Values estimated by a neural network for known or invented materials (not simulated directly):

| Crystal | Theory | Remark | Work of adhesion [J/m²] |
|---|---|---|---|
| stack of two TiZrSe monolayers | ML-r²SCAN+rVV10 | this method failed a lab check | 0.46 |
| stack of two TaSe4I monolayers | ML-r²SCAN+rVV10 | this method failed a lab check | 0.27 |